| formula | symmetry | system | method | remark | result |
|---|---|---|---|---|---|
| Bi2Se3 monolayer contacted by Hf(0001) | - | - | ML-r2SCAN+rVV10 with HSE06 band edges | this method failed a lab check | n-type barrier height -0.48 eV |
| Sc6Ni5Cu | Cmmm | - | ML-r2SCAN meta-GGA | - | incompressibility 113 GPa |
| Li3SmCr2PI8 | C2/c | - | ML-r2SCAN+rVV10 | - | shear modulus μ 12.1 GPa |
| Zr2Ni contact to AlP(001) | - | - | ML-r2SCAN meta-GGA | - | interface energy -0.31 J m⁻² |
| bilayer ScPS4 | - | - | ML-r2SCAN+rVV10 | this method failed a lab check | ideal work of separation 0.229 J m⁻² |
| amorphous SiO2/HfO2 with a mixed-oxide dipole layer (75% Ca, 25% Dy) | - | - | ML-r2SCAN meta-GGA | a learned potential made the glass; this method failed a lab check; the HfO2 is largely crystalline | shift in threshold voltage -0.770 V |
| La2Si2O7 | C2/m | Mn on Si's site | ML-HSE06 hybrid DFT | further charges may be stable | charge-state transition level (+1/0) referenced to the VBM 1.33 eV |
| Pb3ZrTi2O9 | Cm | F_O, growth conditions giving the lowest defect formation energy | ML-r2SCAN with HSE06 band edges | further charges may be stable | defect formation energy at mid-gap -0.12 eV |
| largely disordered TiTl gate on a-ZrO2, with 7 O/nm² at the interface | - | - | ML-r2SCAN meta-GGA | a learned potential made the glass; this method failed a lab check | effective work function of the metal on the dielectric 3.88 eV |
| BaSr3La4Mg12 | Cm | - | ML-r2SCAN meta-GGA | - | E_f -0.06 eV per atom |
| Li7YGa4 | Fm-3m | paired Li-on-Ga and Ga-on-Li antisites, charge: 0 | ML-r2SCAN meta-GGA | - | total energy change on exchanging the positions of two nearby atoms 0.60 eV |
| Sc4C3 | I-43d | vacancy-mediated scandium self-diffusion, ion charge: 3, path: the easiest | ML-HSE06 on a learned potential's paths | - | migration energy ΔE_m 0.90 eV |
| TaO(PO4) | Cmc21 | - | ML-r2SCAN meta-GGA | without LO-TO splitting | highest-frequency Γ mode without LO–TO splitting 1203 1/cm |
| C22H28N2NiO10 | P-1 | - | ML-r2SCAN+rVV10 | - | incompressibility 20.4 GPa |
| Sn0.125Ge0.875/Ge0.28125Si0.71875 heterojunction grown on Si0.75Ge0.25(110) | - | - | ML-HSE06 + SOC | this method failed a lab check | valence band offset ΔE_v (positive if lower in Si0.71875Ge0.28125) 1.04 eV |
| Mg3Sb2O8 (010) | Cmce | - | an ML model of the study of adsorption in HSE06 (starting from r2SCAN's structures) | - | E_ad of H using HSE06 -0.46 eV |